Rough figures, taken from calculations and perturbed at random.

The table lists the approximate DFT-r2SCAN segregation energy at the most favorable site for Ti alloyed with Ir (T = 550 K) as -0.8 eV.
Question: For the interface of GaSb0.4375As0.5625 with GaSb0.25As0.75 (substrate: InP(001)), what is the conduction band offset E_c(GaAs0.75Sb0.25) − E_c(GaAs0.5625Sb0.4375) in approximate HSE06 with spin–orbit coupling? Answer: about -0.35 eV.
For diffusion of the Mn(Ni)-V(Ni) complex in orthorhombic nickel monosilicide, the migration barrier in all three dimensions expected from approximate DFT-r2SCAN is 2.4 eV.
The approximate r2SCAN (VASP, relaxed, force limit: 0.01) impurity segregation energy from the bulk for Ga for Ge in plane 2 (site 5, with 3 Ge and 1 Si as neighbours) at a contact of amorphous Ti0.50(Si,Ge)0.50 on Si0.5Ge0.5, wide sample 9 is about -0.77 eV.
The approximate DFT-HSE06 E_bind for neutral defects (positive if bound) for a substitutional Sn dopant neighboring the O interstitial (Sn(Si)–O(i)) in diamond cubic silicon (Fd-3m, #227) is 0.03 eV.
The approximate r2SCAN+rVV10 with HSE06 band edges prediction for the φ_Bn of the MgCu2-type YNi2(100)/tetragonal TlInSe2(110) interface (remark: this method failed a lab check: a barrier's change between two metals on one substrate) is about 0.3 eV.
When substitutional B on the Si site neighboring substitutional P on the C site (B(Si)–P(C)) in 4H-silicon carbide (remark: B_Si–P_C(0) can rearrange into a lower defect) is treated with approximate DFT-HSE06, the E_bind for neutral defects (positive if bound) is about 3.79 eV.
For a system consisting of a Σ3(112) boundary in tungsten (3-fold cell) with F segregated to interstitial site 1, P to interstitial site 3 and S to the tight substitutional site, the approximate r2SCAN (Ansatz, on a learned potential's structure, mesh ang: 32) GB segregation energy E_seg per defect is -0.56 eV.
For Si(i) migration in fluorite-type calcium fluoride (+4 charge state) (remark: 8 of the search's elastic bands or relaxations gave no result, which could hide a lower path; r2SCAN's barrier changed by -0.53 eV from the smaller supercell to the larger, so it may not be converged in the cell's size; Not every hop of the path was converged in the final supercell; The lowest form's or the saddle's largest moves, in the smaller cell and then in HSE06, add up to over 0.8 Å, so HSE06's value is less sure), approximate DFT-HSE06 gives the migration barrier in all three dimensions as about 1.69 eV.
Question: For substitutional Si on the In site neighboring substitutional Sn on the In site (Si(In)–Sn(In)) in CuAu-I ordered InGaAs2 (compositionally ordered alloy), what is the relative energy of the most stable configuration found at 5.87 Å separation (q = +2, closest pair set to zero) in approximate DFT-r2SCAN? Answer: -0.14 eV.
[approximate r2SCAN+rVV10] The interface separation energy for P21/m Nb2Se3(10-1) on F-43m TiNiSn(110) (remark: this method failed a lab check: work of separation) is about 1.56 J m⁻².
Based on approximate DFT-r2SCAN, the ΔE vs. main interface site (Si site, Si0.5Ge0.5 atomic layer 1) for aluminum occupying Ge or Si lattice sites at the interface of Si0.5Ge0.5 on (110)-oriented silicon (1.19 × 10¹⁴ atoms per square centimeter) (remark: the alloy is an ordered stand-in) is estimated at 0.10 eV.
